Ga3 Ir1 Y4 [Pmm2]; ML-r²SCAN; reflectance (633 nm): 53 %
Zr10P3Sb3 [P-62m]; ML-r²SCAN; reflectance (633 nm): 55 %
As24 Be21 La7 Sc7 [Pmm2]; ML-r²SCAN; reflectance (633 nm): 33 %
Ga2 La1 Ni1 Zr1 [I-4m2]; ML-r²SCAN; reflectance (633 nm): 52 %
Ge1 Mn2 Pt16 Zn9 Zr4 [Cm]; ML-r²SCAN; reflectance (633 nm): 56 %
Mn1 Rh1 Si2 Y1 [I-4m2]; ML-r²SCAN; reflectance (633 nm): 51 %
Ca3 Mg4 Y2 [P-3m1]; ML-r²SCAN; reflectance (633 nm): 57 %
Y3CrAl3Si2 [P-62m]; ML-r²SCAN; reflectance (633 nm): 51 %
Al1 Ce2 Ga6 [P-3m1]; ML-r²SCAN; reflectance (633 nm): 61 %
Mg1 P6 Sc5 [C2/m]; ML-r²SCAN; reflectance (633 nm): 39 %
Co4AgAl5 [P4/mmm]; ML-r²SCAN; reflectance (633 nm): 50 %
Sr2Au4Bi3 [P-1]; ML-r²SCAN; reflectance (633 nm): 56 %